Machine-learning estimates for real and hypothetical materials:

We ran ML-DFT (r2SCAN) on Te3Ir2Pd5Rh3O2 in No. 139 and found that its plasma energy ħω_p is 3.55 eV.
When Sr2AlBi2 in No. 72 is calculated with ML-r²SCAN+rVV10, the plasma energy ħω_p is 2.38 eV.
We ran ML-DFT (r2SCAN) on Ba3GaSb in No. 12 and found that its plasma energy ħω_p is 1.16 eV.
We ran ML-DFT (r2SCAN) on CoAuZn6 in No. 139 and found that its plasma energy ħω_p is 5.63 eV.
We ran ML-DFT (r2SCAN) on Ti2Mn4CrGa2Ni2Ag in No. 71 and found that its plasma energy ħω_p is 2.57 eV.
When Ti8Si7Ge in No. 131 is calculated with ML-DFT (r2SCAN), the plasma energy ħω_p is 2.70 eV.
When VMoAl3Si in No. 5 is calculated with ML-DFT (r2SCAN), the plasma energy ħω_p is 2.54 eV.
When Gd6In3Ni14Ir in No. 65 is calculated with ML-DFT (r2SCAN), the plasma energy ħω_p is 2.37 eV.
We ran ML-DFT (r2SCAN) on Ta8Fe6SbPt3 in No. 3 and found that its plasma energy ħω_p is 1.80 eV.
When La5PdTe4 in No. 87 is calculated with ML-DFT (r2SCAN), the plasma energy ħω_p is 1.79 eV.
When HfRu3Ga2 in P63/mmc is calculated with ML-DFT (r2SCAN), the plasma energy ħω_p is 4.09 eV.
When LaAgPd2 in Pmmn is calculated with ML-DFT (r2SCAN), the plasma energy ħω_p is 3.91 eV.